# Estimates from a network trained on simulations (not calculations)

Li₃Th(PO₄)(P₂O₇) (#2) by ML-r2SCAN meta-GGA => longitudinal wave velocity 5.44 km/s
SrAu₄Ti₆ (#187) by ML-r2SCAN meta-GGA => longitudinal wave velocity 4.27 km/s